Approximate values from a learned model (not first-principles results)

Interstitial O in Hg3Ge2Mo3O16 [P21/c] was studied in ML-HSE06 hybrid DFT (remark: further charges may be stable), where its transition level above valence band (+1/0) equals 1.20 eV.
Within ML-r²SCAN with HSE06 band edges, a Ge(P) center in Sr₄GeP₄ [P4₂/nmc, #137] (remark: further charges may be stable) is found to have a transition level above valence band (+1/0) of 0.38 eV.
Within ML-r²SCAN with HSE06 band edges, a V(O) center in MgSeO₃ [Pnma, #62] (remark: further charges may be stable) is found to have a transition level above valence band (+1/0) of 1.92 eV.
Within ML-DD-RSH-CAM, a V(S) center in K₂Li₂CeS₄ [C2/m, #12] (remark: further charges may be stable) is found to have a transition level above valence band (+1/0) of 2.78 eV.
Within ML-r²SCAN with HSE06 band edges, a Cl(O) center in Ba₂CaBeO₄ [P2₁/c, #14] (remark: further charges may be stable) is found to have a transition level above valence band (+1/0) of 4.52 eV.
Within ML-DD-RSH-CAM, a Ta(Po) center in W₆PoSe₅S₆ [C2/m, #12] (remark: further charges may be stable) is found to have a transition level above valence band (+1/0) of 0.65 eV.
Within ML-r²SCAN+rVV10 with HSE06 band edges, a Sn(In) center in AgCd₂InSe₄ [I4̄2m, #121] (remark: further charges may be stable) is found to have a transition level above valence band (+1/0) of 1.19 eV.
A Ti(Zr) center in Sr₇Zr(BO₃)₆ [R3̄, #148] was studied in ML-HSE06 hybrid DFT (remark: further charges may be stable), where its transition level above valence band (+1/0) equals 0.40 eV.
Within ML-r²SCAN with HSE06 band edges, a Zr(C) center in C₁₃H₈Cu₂N₃O₄ [Cc, #9] (remark: further charges may be stable) is found to have a transition level above valence band (+1/0) of 1.48 eV.
Within ML-HSE06 hybrid DFT, a Be(Cu) center in AgCuBeSnTe₄ [I4̄, #82] (remark: further charges may be stable) is found to have a transition level above valence band (+1/0) of 0.57 eV.
Within ML-r²SCAN with HSE06 band edges, a V(Hg) center in Hg₂Sn₁₇ [P2₁/c, #14] (remark: further charges may be stable) is found to have a transition level above valence band (+1/0) of 0.07 eV.
Within ML-HSE06 hybrid DFT, a Hᵢ center in YMo₂SbO₉ [C2/c, #15] (remark: further charges may be stable) is found to have a transition level above valence band (+1/0) of 2.77 eV.
Within ML-r²SCAN with HSE06 band edges, a Zr(La) center in La₃GaO₆ [Cmc2₁, #36] (remark: further charges may be stable) is found to have a transition level above valence band (+1/0) of 4.72 eV.
A F(O) center in BaZn₂Si₂O₇ [Cmcm, #63] was studied in ML-DD-RSH-CAM (remark: further charges may be stable), where its transition level above valence band (+1/0) equals 6.66 eV.
Within ML-r²SCAN+rVV10 with HSE06 band edges, Sb on Sn's site in Ag2CdSnS4 [I-42m] (remark: further charges may be stable) is found to have a transition level above valence band (+1/0) of 0.97 eV.
Within ML-r²SCAN+rVV10 with HSE06 band edges, a S(O) center in V₂O₅ [P2₁/m, #11] (remark: further charges may be stable) is found to have a transition level above valence band (+1/0) of 2.25 eV.